Estimated by a model fitted to DFT

{"formula": "3C-SiC", "sg": "F-43m", "case": "migration of the Ni interstitial, +2 charge state", "xc": "ML-predicted DFT (r2SCAN)", "migration barrier [eV]": 2.74}
{"formula": "θ-Al2O3", "sg": "C2/m", "case": "defect pair of a Lu dopant on an Al site and a F dopant on an O site (LuAl–FO)", "xc": "surrogate hybrid DFT (HSE06)", "binding energy Eb (positive if bound) for F_O^{-} + Lu_Al^{0} ⇌ (F_O–Lu_Al)^{-} [eV]": 1.16}
{"formula": "monoclinic HfO2", "sg": "P2_1/c", "case": "defect pair of a Ba dopant on a Hf site and a B dopant on a Hf site (BaHf–BHf)", "xc": "ML-hybrid DFT (HSE06)", "binding energy Eb (positive if bound) for B_Hf^{-} + Ba_Hf^{0} ⇌ (B_Hf–Ba_Hf)^{-} [eV]": 2.43}
{"formula": "aluminum nitride AlN", "case": "defect pair of a S dopant on a N site and a La dopant on an Al site (SN–LaAl)", "xc": "ML-predicted hybrid DFT (HSE06)", "remark": "shallow levels aren't counted", "(2+/+) CTL above the VBM [eV]": 0.19}
{"formula": "alpha-quartz SiO2", "sg": "P3_221", "case": "defect pair of a F interstitial and a Cu interstitial (F_i–Cu_i)", "xc": "estimated hybrid DFT (HSE06)", "binding energy Eb (positive if bound) for Fermi energy at the valence band edge [eV]": -0.33}
{"formula": "Si", "case": "defect pair of a H interstitial and a Cu interstitial (H_i–Cu_i)", "xc": "ML-estimated hybrid DFT (HSE06)", "binding energy Eb (positive if bound) for Cu_i^{+} + H_i^{+} ⇌ (Cu_i–H_i)^{2+} [eV]": -0.21}